Surrogate-model predictions

With surrogate r2SCAN+rVV10, we obtain for Sc (0001) on NiSi2 (110) (remark: this method has passed no lab check, and failed one on pairs that react) an interfacial work of separation of 3.8 J/m². With surrogate r2SCAN+rVV10, we obtain for Sr (001) on MgB2 (10−11) (remark: this method has passed no lab check, and failed one on pairs that react) an interfacial work of separation of 1.6 J/m². With surrogate r2SCAN+rVV10, we obtain for a cubic CoSi (110)/trigonal Te (10-10) stack (remark: this method failed a lab check: work of separation) an interfacial work of separation of 1.2 J/m². With surrogate r2SCAN+rVV10, we obtain for Fm-3m LaMg3(111) on Fm-3m Li2Te(110) (remark: this method failed a lab check: work of separation) an interfacial work of separation of 0.7 J/m². Calculations on a cubic NbO (100)/cubic YPt3 (100) stack with surrogate r2SCAN+rVV10 yield an interfacial work of separation of 5.1 J/m². Calculations on P21/m TaS3(10-2) on P-3m1 Ni2In3(10-10) with surrogate r2SCAN+rVV10 yield an interfacial work of separation of 0.8 J/m². With surrogate r2SCAN+rVV10, we obtain for an A15 Nb3Au (111)/face-centered cubic Ni (111) stack an interfacial work of separation of 4.1 J/m². With surrogate r2SCAN+rVV10, we obtain for an orthorhombic CaTi2O4 (010)/trigonal Hf2N2S (01-11) stack (remark: this method failed a lab check: work of separation) an interfacial work of separation of 2.1 J/m². With surrogate r2SCAN+rVV10, we obtain for a cubic CoSi2 (111)/orthorhombic BaAu2P4 (001) stack (remark: this method failed a lab check: work of separation) an interfacial work of separation of 1.9 J/m². Calculations on a cubic ZnS (110)/cubic MgSe2 (100) stack with surrogate r2SCAN+rVV10 yield an interfacial work of separation of 0.4 J/m². Calculations on a M'-type GdTaO4 (001)/anosovite-type Ta3N5 (110) stack with surrogate r2SCAN+rVV10 yield an interfacial work of separation of 1.5 J/m². With surrogate r2SCAN+rVV10, we obtain for a trigonal TiSe2 (0001)/cubic CdS (100) stack (remark: this method failed a lab check: work of separation) an interfacial work of separation of 0.3 J/m².